Estimates, from a fitted model

For each compound: ML-estimated band gap [eV]; ML-estimated volume per atom [Å³]
Ba0.88Sr0.12Si2: 1.23, 27.2
CdGeGa0.005Hg3S6: 2.05, 23.6
Rb0.9K0.1GeI3: 1.67, 41.9
InO6P0.03Sb0.97Sr2: 4.03, 13.21
Sc3GaO6: 5.71, 11.39
GaSb2O2BrCl4: 3.32, 25.6
Ba2Co2Hg3Te3O17: 2.10, 13.81
Cu2GeTe1.97S1.03: 0.63, 23.4